At the ML-r²SCAN level, Ag3Sn on CdTe(001) shows an areal energy density of the interface of 0.51 J/m^2.

According to an ML model of a learned potential, Si<sub>21.2</sub>Al<sub>7.3</sub>Ta<sub>3.8</sub>Mg<sub>2.4</sub>O<sub>65.3</sub> glass has a density (d) of 2.93 g/cc.

At the ML-r2SCAN+rVV10 level, RbGdZnSe<sub>3</sub> (Cmcm) shows a bulk modulus of 27.9 GPa.

According to ML-HSE, an antimony-on-magnesium antisite defect (SbMg) in CuMg<sub>2</sub>SbSe<sub>4</sub> (I-42m) (remark: further charges may be stable) has a charge-state transition level (+1/0) referenced to the VBM of 0.90 eV.

According to ML-r2SCAN+U+rVV10, KCrCl<sub>3</sub> (C2/c) (calculated at 300 K) has a phonon thermal conductivity of the isotopically pure crystal of 0.72 W/(m K).

At the ML-r2SCAN+rVV10 level, Cu(001) on Mo-ended Mo2B(001) (CuAl2 structure) (remark: this method failed a lab check) shows a W<sub>sep</sub> of 4.14 J/m^2.

According to ML-r²SCAN, VFeAl<sub>2</sub> (Cmcm) has a plasma energy of 2.41 eV.

At the ML-r2SCAN+rVV10 with HSE06 band edges level, Fm-3m YN(100) on Fd-3m Si(100), fit 4 shows a VBO (YN − Si) of -0.71 eV.

At the ML-r²SCAN level, PtRh<sub>2</sub>F<sub>6</sub> (C2/m) (remark: without LO-TO splitting) shows a highest Γ-point phonon frequency of 520 1/cm.

At the ML-r²SCAN level, the (20-1) surface plane of NdZnAg (C2/m) shows an electron work function of 2.92 eV.

According to an ML model of a learned potential, amorphous Sb88Sc12 oxynitride with 9% N has a density (d) of 4.83 g/cc.

According to ML-r2SCAN+rVV10, 1L-PtTe<sub>2</sub>/ZrSiS has a W<sub>ad</sub> (unrelaxed) of 0.33 J/m^2.